YCr<sub>2</sub>SiC (Cmcm) by ML-DFT-r2SCAN => bulk elastic modulus 125 GPa
Mg<sub>15</sub>Hf (P-6m2) by ML-DFT-r2SCAN => bulk elastic modulus 42 GPa
Pd<sub>2</sub>Ge (P-62m) by ML-DFT-r2SCAN => bulk elastic modulus 164 GPa
Sr<sub>4</sub>AgGa (P4/mmm) by ML-DFT-r2SCAN => bulk elastic modulus 21 GPa